Rough figures, taken from calculations and perturbed at random

Task: estimate the approximate DFT-HSE06 result for Mo on the In site next to a F interstitial (Mo_In–F_i) in c-indium oxide (remark: F_i can rearrange into a lower defect).
Answer: binding energy Eb for Mo_In^{+} + F_i^{-} -> (Mo_In–F_i)^{0} (isolated defects minus complex) 0.89 eV

Task: estimate the approximate DFT-HSE06 result for Sc on the Hf site next to Ti on the Hf site (Sc_Hf–Ti_Hf) in polar orthorhombic hafnium oxide (Pca21) (remark: some electrons of Sc_Hf–Ti_Hf(-6) may be the host's own; Sc_Hf–Ti_Hf(-6) may not be converged).
Answer: binding energy Eb for Sc_Hf^{-} + Ti_Hf^{2-} + 3 e⁻ -> (Sc_Hf–Ti_Hf)^{6-} (isolated defects minus complex) 0.01 eV

Task: estimate the approximate DFT-HSE06 result for P on the C site next to Ti on the Si site (P_C–Ti_Si) in 4H-silicon carbide.
Answer: binding energy Eb for neutral pair from neutral constituents (isolated defects minus complex) 1.12 eV

Task: estimate the approximate DFT-HSE06 result for Cl on the O site next to Ga on the Zr site (Cl_O–Ga_Zr) in baddeleyite (zirconia).
Answer: binding energy Eb for neutral pair from neutral constituents (isolated defects minus complex) 5.95 eV

Task: estimate the approximate DFT-HSE06 result for Al on the Hf site next to a H interstitial (Al_Hf–H_i) in HZO (Pc) (ordered alloy).
Answer: binding energy Eb for Fermi energy at mid-gap (isolated defects minus complex) 0.76 eV

Task: estimate the approximate DFT-HSE06 result for C on the O site next to Mg on the Al site (C_O–Mg_Al) in α-alumina.
Answer: binding energy Eb for C_O^{3+} + Mg_Al^{-} -> (C_O–Mg_Al)^{2+} (isolated defects minus complex) 1.99 eV

Task: estimate the approximate DFT-HSE06 result for N on O's site next to a vacancy of O in anatase TiO2 (I41/amd) (remark: N_O–v_O(+7) may not be converged; the host may rearrange around N_O(+7); N_O(+7) may not be converged; a level of N_O–v_O may be missing).
Answer: binding energy Eb for Fermi level at the host's own trapped hole's level (isolated defects minus complex) -2.23 eV

Task: estimate the approximate DFT-HSE06 result for Al on the Si site next to a Na interstitial (Al_Si–Na_i) in α-quartz silica (P3221).
Answer: binding energy Eb for neutral pair from neutral constituents (isolated defects minus complex) 7.57 eV

Task: estimate the approximate DFT-HSE06 result for Cu on Ga's site next to Si on Ga's site in zinc-blende GaAs (F-43m).
Answer: binding energy Eb for Cu_Ga^{2-} + Si_Ga^{+} -> (Cu_Ga–Si_Ga)^{-} (isolated defects minus complex) 0.25 eV

Q: What does approximate DFT-HSE06 give for F on N's site next to In on Ga's site in wurtzite GaN (P63mc)?
A: The binding energy Eb for F_N^{2+} + In_Ga^{0} -> (F_N–In_Ga)^{2+} (isolated defects minus complex) is -0.08 eV.

Task: estimate the approximate DFT-HSE06 result for Be on the Al site next to Ca on the Al site (Be_Al–Ca_Al) in aluminum nitride.
Answer: binding energy Eb for neutral pair from neutral constituents (isolated defects minus complex) 0.68 eV

Q: What does approximate DFT-HSE06 give for a vacancy on the Y sublattice next to a H interstitial (V_Y–H_i) in cubic yttrium oxide (Ia-3) (remark: the host may rearrange around v_Y–H_i(+2); the host may rearrange around v_Y(+1))?
A: The binding energy Eb for V_Y^{+} + H_i^{+} -> (V_Y–H_i)^{2+} (isolated defects minus complex) is 0.89 eV.

Q: What does approximate DFT-HSE06 give for Ga on Si's site next to Zn on Si's site in diamond cubic Si (Fd-3m)?
A: The binding energy Eb for neutral pair from neutral constituents (isolated defects minus complex) is 0.97 eV.

Task: estimate the approximate DFT-HSE06 result for Ag on the Zn site next to Na on the Zn site (Ag_Zn–Na_Zn) in zinc oxide (remark: a level of Na_Zn may be missing).
Answer: binding energy Eb for Ag_Zn^{-} + Na_Zn^{-} -> (Ag_Zn–Na_Zn)^{2-} (isolated defects minus complex) -0.22 eV

Q: What does approximate DFT-HSE06 give for Mg on the Ga site next to a vacancy on the O sublattice (Mg_Ga–V_O) in monoclinic gallium oxide?
A: The binding energy Eb for Fermi energy at the conduction band edge (isolated defects minus complex) is 0.69 eV.

Q: What does approximate DFT-HSE06 give for Li on the Zn site next to Mg on the Zn site (Li_Zn–Mg_Zn) in IGZO (P2/m) (ordered alloy)?
A: The binding energy Eb for neutral pair from neutral constituents (isolated defects minus complex) is -0.38 eV.

Q: What does approximate DFT-HSE06 give for a B-on-N antisite defect next to a B-on-N antisite defect (B_N–B_N) in hexagonal boron nitride?
A: The binding energy Eb for neutral pair from neutral constituents (isolated defects minus complex) is 3.31 eV.

Q: What does approximate DFT-HSE06 give for N on O's site next to Si on Hf's site in HfSiO4 (I41/amd)?
A: The binding energy Eb for neutral pair from neutral constituents (isolated defects minus complex) is 0.98 eV.

Task: estimate the approximate DFT-HSE06 result for Si on the Sb site next to a vacancy on the Sb sublattice (Si_Sb–V_Sb) in gallium antimonide (remark: Si_Sb–v_Sb can rearrange into a lower defect; v_Sb can rearrange into a lower defect).
Answer: binding energy Eb for Si_Sb^{-} + V_Sb^{+} + 2 h⁺ -> (Si_Sb–V_Sb)^{2+} (isolated defects minus complex) 0.27 eV

Task: estimate the approximate DFT-HSE06 result for Si on the As site next to a vacancy on the As sublattice (Si_As–V_As) in c-boron arsenide (remark: Si_As–v_As(0) can rearrange into a lower defect; v_As(0) can rearrange into a lower defect).
Answer: binding energy Eb for neutral pair from neutral constituents (isolated defects minus complex) 1.35 eV

Task: estimate the approximate DFT-HSE06 result for Mg on the In site next to Si on the In site (Mg_In–Si_In) in indium phosphide.
Answer: binding energy Eb for Fermi energy at the conduction band edge (isolated defects minus complex) 0.31 eV

Q: What does approximate DFT-HSE06 give for Al on the Ge site next to a H interstitial (Al_Ge–H_i) in hexagonal germanium dioxide (remark: the host may rearrange around H_i(-1))?
A: The binding energy Eb for Fermi energy at the conduction band edge (isolated defects minus complex) is -0.13 eV.

Q: What does approximate DFT-HSE06 give for a substitutional Ge impurity next to a H interstitial (Ge_C–H_i) in carbon (Fd-3m)?
A: The binding energy Eb for Ge_C^{0} + H_i^{-} -> (Ge_C–H_i)^{-} (isolated defects minus complex) is -0.68 eV.

Task: estimate the approximate DFT-HSE06 result for Ag on the Cd site next to a vacancy on the Te sublattice (Ag_Cd–V_Te) in cadmium telluride.
Answer: binding energy Eb for Ag_Cd^{-} + V_Te^{2+} -> (Ag_Cd–V_Te)^{+} (isolated defects minus complex) 0.44 eV

Q: What does approximate DFT-HSE06 give for Cl on the O site next to Mg on the Cu site (Cl_O–Mg_Cu) in cuprous oxide (Pn-3m) (remark: Cl_O–Mg_Cu(0) can rearrange into a lower defect; Cl_O–Mg_Cu can rearrange into a lower defect)?
A: The binding energy Eb for neutral pair from neutral constituents (isolated defects minus complex) is 1.65 eV.

Task: estimate the approximate DFT-HSE06 result for a Si-on-N antisite defect next to a Si-on-N antisite defect (Si_N–Si_N) in beta-silicon nitride.
Answer: binding energy Eb for Si_N^{-} + Si_N^{-} -> (Si_N–Si_N)^{2-} (isolated defects minus complex) -0.22 eV

Task: estimate the approximate DFT-HSE06 result for F on the O site next to a vacancy on the O sublattice (F_O–V_O) in romarchite (tin monoxide).
Answer: binding energy Eb for F_O^{+} + V_O^{2+} -> (F_O–V_O)^{3+} (isolated defects minus complex) 0.25 eV

Q: What does approximate DFT-HSE06 give for a substitutional C impurity next to a substitutional N impurity (C_Ge–N_Ge) in germanium?
A: The binding energy Eb for C_Ge^{0} + N_Ge^{0} -> (C_Ge–N_Ge)^{0} (isolated defects minus complex) is 0.65 eV.

Task: estimate the approximate DFT-HSE06 result for F on O's site next to Sr on La's site in hexagonal La2O3 (P-3m1) (remark: a level of F_O(0) may be missing).
Answer: binding energy Eb for neutral pair from neutral constituents (isolated defects minus complex) 4.87 eV